Surrogate-model predictions

compound	theory	remark	result
I4/mcm W5Si3 (110) grown on P63/mmc Zr (10-10)	estimated r2SCAN+rVV10	-	work of separation per unit area 4.39 J m⁻²
Pm-3n Nb3Pt (100) grown on Pm-3n Mo3Ga (110)	estimated r2SCAN+rVV10	-	work of separation per unit area 5.16 J m⁻²
R-3m Ti5Al2C3 (0001) grown on P-3m1 MgO2H2 (0001)	estimated r2SCAN+rVV10	this method failed a lab check: work of separation	work of separation per unit area 0.9 J m⁻²
P63/mmc Os(0001) on Pm-3n Mo3Ga(110)	estimated r2SCAN+rVV10	-	work of separation per unit area 5.4 J m⁻²
interface between V (110) and V-terminated VB2 (0001)	estimated r2SCAN+rVV10	this method has passed no lab check, and failed one on pairs that react	interface separation energy 5.48 J m⁻²
Fm-3m Cu (111) grown on Pm-3n Nb3Sn (110)	estimated r2SCAN+rVV10	-	work of separation per unit area 3.62 J m⁻²
Fm-3m ZrN (100) grown on Fm-3m Cs2PbCl6 (100)	estimated r2SCAN+rVV10	this method failed a lab check: work of separation	work of separation per unit area 0.53 J m⁻²
R-3m KLaO2 (0001) grown on Pnma MoO3 (100)	estimated r2SCAN+rVV10	-	work of separation per unit area 0.56 J m⁻²
P-6m2 LiPd (10-11) grown on Pm-3m TbMg (111)	estimated r2SCAN+rVV10	-	work of separation per unit area 2.27 J m⁻²
P-62m TaN (10-10) grown on Pm-3m TbHg (111)	estimated r2SCAN+rVV10	-	work of separation per unit area 3.66 J m⁻²
I4/mcm Ta5Si3 (110) grown on F-43m TbNiSb (110)	estimated r2SCAN+rVV10	this method failed a lab check: work of separation	work of separation per unit area 3.04 J m⁻²
P-6m2 ZrTe (11-20) grown on I41/amd YSi2 (001)	estimated r2SCAN+rVV10	-	work of separation per unit area 1.48 J m⁻²
P21/c SrBiO3(011) on Pm-3m CsCl(110)	estimated r2SCAN+rVV10	-	work of separation per unit area 0.4 J m⁻²
interface between Ag (001) and ScPO4 (100)	estimated r2SCAN+rVV10	this method failed a lab check: a work of adhesion's change between two substrates	interface separation energy 0.59 J m⁻²
Fm-3m GeTe (111) grown on I4/mmm OsAl2 (101)	estimated r2SCAN+rVV10	-	work of separation per unit area 2.03 J m⁻²
Pm-3m TiRu (110) grown on Fd-3m LuRh2 (110)	estimated r2SCAN+rVV10	-	work of separation per unit area 4.68 J m⁻²
P4/nmm InBi(001) on Fm-3m NbC(100)	estimated r2SCAN+rVV10	-	work of separation per unit area 0.76 J m⁻²
P-421c Pd4Se (100) grown on P2/c YTaO4 (001)	estimated r2SCAN+rVV10	this method failed a lab check: work of separation	work of separation per unit area 1.22 J m⁻²
interface between CuZn (110) and YTaO4 (010)	estimated r2SCAN+rVV10	this method failed a lab check: a work of adhesion's change between two substrates	interface separation energy 0.53 J m⁻²
P-62m CaAgAs (10-10) grown on R-3m BaSiF6 (11-20)	estimated r2SCAN+rVV10	-	work of separation per unit area 0.58 J m⁻²
R-3m PdCoO2 (01-15) grown on R-3m Sr3V2O8 (0001)	estimated r2SCAN+rVV10	this method failed a lab check: work of separation	work of separation per unit area 1 J m⁻²
Pm-3m YbIn(110) on R-3c NdAlO3(0001)	estimated r2SCAN+rVV10	this method failed a lab check: work of separation	work of separation per unit area 1.5 J m⁻²
Fm-3m Ag (100) grown on Pnma SrRuO3 (100)	estimated r2SCAN+rVV10	-	work of separation per unit area 1.3 J m⁻²
I4/m Nb5Te4 (100) grown on Cmcm TaB (001)	estimated r2SCAN+rVV10	-	work of separation per unit area 1.5 J m⁻²
Im-3m Li (100) grown on Fm-3m BaS (100)	estimated r2SCAN+rVV10	this method failed a lab check: work of separation	work of separation per unit area 0.55 J m⁻²
Pm-3m SrMg (111) grown on Fm-3m SrF2 (110)	estimated r2SCAN+rVV10	this method failed a lab check: work of separation	work of separation per unit area 0.6 J m⁻²
P63/mmc Hf3Al3C5 (0001) grown on I-42d SiO2 (101)	estimated r2SCAN+rVV10	this method failed a lab check: work of separation	work of separation per unit area 2.69 J m⁻²
Fm-3m HfB12 (110) grown on Ama2 Sr2SnS4 (100)	estimated r2SCAN+rVV10	this method failed a lab check: work of separation	work of separation per unit area 1.29 J m⁻²
Pnma Pd3B (001) grown on P42/n Hf3Ge (100)	estimated r2SCAN+rVV10	-	work of separation per unit area 4.17 J m⁻²
Fm-3m Ag(111) on R-3m CuRhO2(01-12)	estimated r2SCAN+rVV10	this method failed a lab check: work of separation	work of separation per unit area 1.57 J m⁻²
Fm-3m Pd (111) grown on I4/mcm Pt3Ge (211)	estimated r2SCAN+rVV10	-	work of separation per unit area 3.43 J m⁻²
P-3m1 PdTe2 (0001) grown on Pm-3m TmAu (110)	estimated r2SCAN+rVV10	-	work of separation per unit area 1.98 J m⁻²